# Predictions of a model fitted to DFT for possibly hypothetical materials (not calculations)

With ML-r²SCAN+rVV10 with HSE06 band edges, we obtain for 1L MoSSe (S side down) supported on Td-MoTe2 (remark: this method failed a lab check) an n-type Schottky barrier height of 0.42 eV.
With ML-r²SCAN+rVV10 with HSE06 band edges, we obtain for monolayer PdSe2 on TiSe2 (remark: this method failed a lab check) an n-type Schottky barrier height of 1.61 eV.